- Ni2CuTe3 (space group P2_1/m, monoclinic): ML-HSE06 hybrid DFT estimated electronic band gap 0.00 eV
- 1L-PtSe2 on a Sn(101) electrode: ML-r²SCAN+rVV10 with HSE06 band edges (remark: this method failed a lab check) Schottky barrier Φ_n 0.73 eV